Estimates from a network trained on simulations (not first-principles results):

Al0.3125Ga0.6875As0.0625P0.9375/Zn0.8125Cd0.1875S0.75Te0.25 interface on a (001) GaAs substrate by ML-HSE06+SOC (remark: this method failed a lab check) → hole barrier from the first layer into the second 0.28 eV
In0.25Al0.1875Ga0.5625As/InAlP (In content 37.5%) interface on a (001) Al0.9375Ga0.0625P substrate by ML-HSE06+SOC (remark: this method failed a lab check) → hole barrier from the first layer into the second 0.91 eV
Zn0.125Cd0.875Te/MgTe on MgTe(001) by ML-HSE06+SOC (remark: this method failed a lab check) → hole barrier from the first layer into the second 0.74 eV
In0.1875Al0.125Ga0.6875N/InAlN (In content 18.75%) interface on a (0001) ZnO substrate by ML-HSE06+SOC (remark: this method failed a lab check) → hole barrier from the first layer into the second 0.34 eV
GaSb/In0.25Al0.75As0.3125Sb0.6875 on GaSb(001) by ML-HSE06+SOC (remark: this method failed a lab check) → hole barrier from the first layer into the second 0.47 eV
ZnSeTe (Te content 68.75%)/aluminum phosphide interface on a (110) ZnS substrate by ML-HSE06+SOC (remark: this method failed a lab check) → hole barrier from the first layer into the second 1.23 eV
In0.5625Al0.4375As0.9375Sb0.0625/Ge on InP(110) by ML-HSE06+SOC (remark: this method failed a lab check) → hole barrier from the first layer into the second -0.74 eV
Si0.6875Ge0.3125/Si0.625Ge0.375 on Ge(001) by ML-HSE06+SOC (remark: this method failed a lab check) → hole barrier from the first layer into the second -0.03 eV
GaAs/Zn0.375Cd0.625S on AlP(110) by ML-HSE06+SOC (remark: this method failed a lab check) → hole barrier from the first layer into the second 1.56 eV
Zn0.5Cd0.5Se/In0.375Al0.625P on In0.9125Al0.0875As(001) by ML-HSE06+SOC (remark: this method failed a lab check) → hole barrier from the first layer into the second -0.35 eV
MgSSe (Se content 43.75%)/indium phosphide interface on a (001) GaSb substrate by ML-HSE06+SOC (remark: this method failed a lab check) → hole barrier from the first layer into the second -1.45 eV
ZnCdTe (Zn content 31.25%)/InAlSb (In content 43.75%) interface on a (110) InSb substrate by ML-HSE06+SOC (remark: this method failed a lab check) → hole barrier from the first layer into the second -0.54 eV
In0.1875Al0.8125As0.1875P0.8125/InGaAs (In content 18.75%) interface on a (001) AlP substrate by ML-HSE06+SOC (remark: this method failed a lab check) → hole barrier from the first layer into the second -1.02 eV
ZnSeTe (Te content 18.75%)/SiGe (Ge content 81.25%) interface on a (001) Ge substrate by ML-HSE06+SOC (remark: this method failed a lab check) → hole barrier from the first layer into the second -1.03 eV
ZnCdSe (Zn content 18.75%)/In0.5625Ga0.4375As0.8125Sb0.1875 interface on a (001) InP substrate by ML-HSE06+SOC (remark: this method failed a lab check) → hole barrier from the first layer into the second -1.02 eV
AlPSb (Sb content 75%)/gallium antimonide interface on a (110) GaSb substrate by ML-HSE06+SOC (remark: this method failed a lab check) → hole barrier from the first layer into the second -0.55 eV
In0.1875Al0.6875Ga0.125N/In0.125Al0.3125Ga0.5625N interface on a (0001) GaN substrate by ML-HSE06+SOC (remark: this method failed a lab check) → hole barrier from the first layer into the second -0.21 eV
In0.3125Ga0.6875P/In0.25Al0.75As on GaP(110) by ML-HSE06+SOC (remark: this method failed a lab check) → hole barrier from the first layer into the second -0.26 eV
Cd0.25Mg0.75S/GaAs0.75Sb0.25 on Al0.625Ga0.375As(001) by ML-HSE06+SOC (remark: this method failed a lab check) → hole barrier from the first layer into the second -2.45 eV
GaAsSb (Sb content 31.25%)/AlGaAs (Al content 43.75%) interface on a (110) Hg0.625Mg0.375Se substrate by ML-HSE06+SOC (remark: this method failed a lab check) → hole barrier from the first layer into the second 0.39 eV
InGaAs (In content 87.5%)/In0.125Al0.1875Ga0.6875As0.8125P0.1875 interface on a (001) InP substrate by ML-HSE06+SOC (remark: this method failed a lab check) → hole barrier from the first layer into the second 0.11 eV
In0.25Al0.75N/ZnO on GaN(0001) by ML-HSE06+SOC (remark: this method failed a lab check) → hole barrier from the first layer into the second -0.27 eV
gallium antimonide/In0.625Al0.375As0.5Sb0.5 interface on a (001) In0.75Al0.25As substrate by ML-HSE06+SOC (remark: this method failed a lab check) → hole barrier from the first layer into the second 0.40 eV
AlSb/Al0.25Ga0.75As0.125Sb0.875 on In0.25Al0.75Sb(001) by ML-HSE06+SOC (remark: this method failed a lab check) → hole barrier from the first layer into the second -0.39 eV